Neural-network predictions.

## shandite Co3In2S2
ML-r²SCAN results
interband ε2 (5 eV): 9

## monoclinic Pt8Cu2B in C2/m, #12
ML-r²SCAN results
interband ε2 (5 eV): 5.7

## Sc2TiRh3 in P4/mmm
ML-r²SCAN results
interband ε2 (5 eV): 13

## orthorhombic Y3Mg2Os in Cmmm, #65
ML-r²SCAN results
interband ε2 (5 eV): 6.1

## orthorhombic Ca5CoBi2 in Pbam, #55
ML-r²SCAN+rVV10 results
interband ε2 (5 eV): 6.0

## tetragonal Sc2MgNi3 in P4/mmm, #123
ML-r²SCAN results
interband ε2 (5 eV): 9

## tetragonal BaY4Ga5 in P4/mmm, #123
ML-r²SCAN results
interband ε2 (5 eV): 5.0

## tetragonal YZnIr6 in P4/mmm, #123
ML-r²SCAN results
interband ε2 (5 eV): 9